## LiInGeCl6 [P312]
ML-r2SCAN+rVV10 results
hole mass: 1.6 m_e

## Sn2(SN4)3 [R-3]
ML-r2SCAN results
hole mass: 7 m_e

## KHgSbS3 [C2/c]
ML-r2SCAN+rVV10 results
hole mass: 1.5 m_e

## ZnHAsO4·H2O [P-1]
ML-r2SCAN+rVV10 results
hole mass: 6 m_e